Machine-learning estimates, not calculations

We ran estimated r2SCAN+rVV10 on MoC (10−10) (tungsten carbide structure) with a V (110) overlayer (remark: this method has passed no lab check, and failed one on pairs that react) and found that its interfacial cleavage energy is 6.78 J/m².
We ran estimated r2SCAN+rVV10 on Ir2P (110) (Fm-3m) deposited on KAuO2 (001) (Pmmm) (remark: this method failed a lab check: work of separation) and found that its work of separation (WoS) is 0.42 J/m².
We ran estimated r2SCAN+rVV10 on Pm-3m Ti3InN(100) on Pbca PdSe2(001) (remark: this method failed a lab check: work of separation) and found that its work of separation (WoS) is 2.65 J/m².
We ran estimated r2SCAN+rVV10 on CoB (110) (Pnma) deposited on LaS (100) (Fm-3m) and found that its work of separation (WoS) is 2.5 J/m².
When Pm-3m Ti3InN(100) on Pm-3m HfRu(100) is calculated with estimated r2SCAN+rVV10, the work of separation (WoS) is 4.4 J/m².
When KNdTe2 (10-11) (R-3m) deposited on La2Pd2O5 (100) (P42/m) is calculated with estimated r2SCAN+rVV10, the work of separation (WoS) is 0.91 J/m².
We ran estimated r2SCAN+rVV10 on ZrRh3 (100) (Pm-3m) deposited on Ir2Si (100) (Pnma) and found that its work of separation (WoS) is 4.91 J/m².
When CoSi2 (110) (Fm-3m) deposited on Cu (100) (Fm-3m) is calculated with estimated r2SCAN+rVV10, the work of separation (WoS) is 3.29 J/m².
When SnF3 (110) (Fm-3m) deposited on RbTbSe2 (10-14) (R-3m) is calculated with estimated r2SCAN+rVV10, the work of separation (WoS) is 0.58 J/m².
When Fm-3m Ir(100) on I4/mmm TiAl3(101) is calculated with estimated r2SCAN+rVV10, the work of separation (WoS) is 5.23 J/m².
We ran estimated r2SCAN+rVV10 on AlGaN2 (010) (Pmc21) [wurtzite (10-10)] deposited on BN (100) (F-43m) and found that its work of separation (WoS) is 2.53 J/m².
When HfB12 (110) (Fm-3m) deposited on BaAgSb (10-10) (P63/mmc) is calculated with estimated r2SCAN+rVV10 (remark: this method failed a lab check: work of separation), the work of separation (WoS) is 1.36 J/m².
We ran estimated r2SCAN+rVV10 on Zr2InN (0001) (P63/mmc) deposited on V2GaC (0001) (P63/mmc) and found that its work of separation (WoS) is 4.49 J/m².
We ran estimated r2SCAN+rVV10 on MgSc2S4 (100) (Fd-3m) deposited on KF (100) (Fm-3m) and found that its work of separation (WoS) is 0.36 J/m².
We ran estimated r2SCAN+rVV10 on Pm-3m HoHg(100) on P6/mmm SrAg5(10-10) and found that its work of separation (WoS) is 2.39 J/m².
We ran estimated r2SCAN+rVV10 on Cmcm NiB(111) on Pmmn TaNi3(001) and found that its work of separation (WoS) is 4.12 J/m².
We ran estimated r2SCAN+rVV10 on Ba2Bi2O5 (011) (P21/c) deposited on AgInO2 (11-20) (R-3m) and found that its work of separation (WoS) is 1.21 J/m².
We ran estimated r2SCAN+rVV10 on LuPd (100) (Pm-3m) deposited on NbPd3 (001) (I4/mmm) and found that its work of separation (WoS) is 3.56 J/m².
We ran estimated r2SCAN+rVV10 on Cmmm Nb5B6(010) on Pm-3m KMgF3(110) (remark: this method failed a lab check: work of separation) and found that its work of separation (WoS) is 0.93 J/m².
When GaPO4 (01−12) (berlinite structure) with a Cr (110) overlayer is calculated with estimated r2SCAN+rVV10 (remark: this method failed a lab check: a work of adhesion's change between two substrates), the interfacial cleavage energy is 1.8 J/m².
We ran estimated r2SCAN+rVV10 on P4/mbm Nb3Si2(100) on Cmcm Zr3AlN(021) and found that its work of separation (WoS) is 3.7 J/m².
When CaTi2O4 (010) (Cmcm) deposited on Y6WO12 (01-12) (R-3) is calculated with estimated r2SCAN+rVV10 (remark: this method failed a lab check: work of separation), the work of separation (WoS) is 1.91 J/m².
We ran estimated r2SCAN+rVV10 on ScRh3 (110) (Pm-3m) deposited on SrTa2O6 (100) (Pnma) (remark: this method failed a lab check: work of separation) and found that its work of separation (WoS) is 1.81 J/m².
When Pt (110) (Fm-3m) deposited on YNi2 (110) (Fd-3m) is calculated with estimated r2SCAN+rVV10, the work of separation (WoS) is 5.03 J/m².
We ran estimated r2SCAN+rVV10 on TiAl3 (101) (I4/mmm) deposited on CrB4 (001) (Pnnm) and found that its work of separation (WoS) is 4.36 J/m².
We ran estimated r2SCAN+rVV10 on SiS2 (100) (Ibam) deposited on LaFeO3 (110) (Pnma) and found that its work of separation (WoS) is 0.78 J/m².
We ran estimated r2SCAN+rVV10 on MoP2 (010) (Cmc21) deposited on LaRh (010) (Cmcm) and found that its work of separation (WoS) is 2.37 J/m².
We ran estimated r2SCAN+rVV10 on I4/mcm Fe2B(001) on Aea2 Si2CN4(100) (remark: this method failed a lab check: work of separation) and found that its work of separation (WoS) is 1.8 J/m².
We ran estimated r2SCAN+rVV10 on P63/mmc Ru(10-11) on P6/mmm SrPd5(0001) and found that its work of separation (WoS) is 4.34 J/m².
We ran estimated r2SCAN+rVV10 on NiAl (111) (Pm-3m) deposited on NbSi2 (10-11) (P6222) and found that its work of separation (WoS) is 3.84 J/m².
We ran estimated r2SCAN+rVV10 on BiO2 (100) (C2/c) deposited on BaZrO3 (100) (Pm-3m) and found that its work of separation (WoS) is 0.67 J/m².
When VB (010) (Cmcm) deposited on Zr (10-10) (P63/mmc) is calculated with estimated r2SCAN+rVV10, the work of separation (WoS) is 4.66 J/m².